Machine-learning estimates, not calculations

## Hf0.5Zr0.5O2 in hafnia's polar orthorhombic form, with Hf and Zr in alternate (001) planes, La on the Hf site paired with a missing Hf atom
ML-predicted HSE06 results
binding energy for La_Hf(-1) + v_Hf(0) → La_Hf–v_Hf(-1): 0.86 eV

## cubic AlAs, complex of a Sn_Al substitution and Sn at an Al site
ML-predicted HSE06 results
Fermi-level-dependent binding energy at mid-gap: -0.34 eV

## rutile SnO2, Si_Sn-Sn_O pair
surrogate HSE06 results
binding energy (positive if they attract) (between neutral defects): 1.63 eV

## GaSb, interstitial Mo with charge 0, zinc-blende
ML-r2SCAN results
migration barrier: 0.89 eV

## C (space group Fd-3m), Si_C substitution next to a C interstitial
ML-estimated HSE06 results
remark: shallow levels aren't counted
0/-1 level, VBM-referenced: 3.33 eV

## monoclinic HfO2 (space group P21/c), Be at a site normally held by Hf next to one Lu atom in place of a host Hf atom
ML-HSE06 results
remark: shallow levels aren't counted
ε(-1/-3) − E_V: 1.87 eV

## 2H-WS2 (space group P63/mmc), substitutional Ba on the W sublattice next to a Fe interstitial
ML-predicted HSE06 results
pair binding energy for a Fermi level at mid-gap: 1.56 eV

## sinoite (Si2N2O), nearest-neighbor pair of Zr substituting for Si and Be at a Si site
surrogate HSE06 results
binding energy associated with Be_Si(-1) + Zr_Si(0) → Be_Si–Zr_Si(-1): 0.49 eV

## β-Si3N4, Fe in place of one Si atom paired with a V_N vacancy
ML-predicted HSE06 results
remark: shallow levels aren't counted
transition level above valence band (+2/+1): 0.81 eV

## wurtzite GaN (space group P63mc), one Cl atom in an interstitial position and Sn occupying one Ga site side by side
ML-predicted HSE06 results
complex binding energy with E_F at the valence band's top: -0.61 eV

## NiSi, F_Ni–V_Ni complex, orthorhombic
estimated r2SCAN results
kinetic barrier to long-range diffusion: 1.86 eV

## LaAlO3 (space group R-3c), migration of interstitial Cr, rhombohedral, charge +6
ML-r2SCAN results
migration barrier: 3.05 eV

## zinc-blende CdTe (space group F-43m), Ag substituting for Cd in the first coordination shell of N at a site normally held by Te
estimated HSE06 results
remark: shallow levels aren't counted
-1/-2 transition level relative to the CBM (downward): 1 eV

## monoclinic ZrO2, Be on Zr's site next to Na on Zr's site
ML-estimated HSE06 results
remark: shallow levels aren't counted
E_C − ε(-3/-5): 2.77 eV

## 4H-SiC, Be_Si-Re_Si complex
ML-HSE06 results
complex binding energy with E_F at mid-gap: 1.32 eV

## AlN (aluminium nitride), defect pair of the vanadium interstitial and a N interstitial
estimated HSE06 results
remark: shallow levels aren't counted
acceptor ionization energy (0/-1): 4.76 eV